Machine-learning estimates, not calculations

| Formula | Method | Remark | Work of separation [J m⁻²] |
|---|---|---|---|
| Pnma Cs2S(100) on I4/mmm Na4OI2(001) | ML-estimated r²SCAN+rVV10 | - | 0.2 |
| P4mm PbTiO3(100) on P21/c Ba2TiO4(001) | ML-estimated r²SCAN+rVV10 | - | 1.4 |
| CuAl (11-2) [C2/m] covered by Ir<sub>3</sub>Ge<sub>7</sub> (110) [Im-3m] | ML-estimated r²SCAN+rVV10 | - | 2.5 |
| palladium diarsenide (100) [Pa-3] covered by niobium nitride (10-12) [P-6m2] | ML-estimated r²SCAN+rVV10 | - | 3.5 |
| ruthenium diboride (110) [Pmmn] covered by nickel monoaluminide (111) [Pm-3m] | ML-estimated r²SCAN+rVV10 | - | 3.7 |
| Cs<sub>2</sub>HgO<sub>2</sub> (101) [I4/mmm] covered by antimony (0001) [R-3m] | ML-estimated r²SCAN+rVV10 | this method failed a lab check: work of separation | 0.2 |
| I41md NbAs(103) on Pnma YF3(101) | ML-estimated r²SCAN+rVV10 | this method failed a lab check: work of separation | 0.5 |
| potassium oxide (110) [Fm-3m] covered by SiGe (110) [F-43m] | ML-estimated r²SCAN+rVV10 | - | 1.5 |
| aluminum antimonide (110) [F-43m] covered by magnesium pyrovanadate (001) [P-1] | ML-estimated r²SCAN+rVV10 | - | 0.7 |
| AgIn<sub>5</sub>Se<sub>8</sub> (001) [P-42m] covered by ditantalum boride (001) [I4/mcm] | ML-estimated r²SCAN+rVV10 | this method failed a lab check: work of separation | 2.9 |
| nickel monoboride (111) [Cmcm] covered by CoGa (110) [Pm-3m] | ML-estimated r²SCAN+rVV10 | - | 3.6 |
| Fd-3m YNi2(100) on Fm-3m Yb(100) | ML-estimated r²SCAN+rVV10 | - | 2.4 |